# Estimates from a network trained on simulations for possibly hypothetical materials (not first-principles results)

Sr2TeS [R-3m]; ML-r²SCAN+rVV10 shifted to the HSE06 gap; direct optical absorption onset E_onset at 1 μm⁻¹ 3.16 eV
VMg3Rb3Cs2O9 [C2/m]; ML-r²SCAN shifted to the HSE06 gap; direct optical absorption onset E_onset at 1 μm⁻¹ 3.78 eV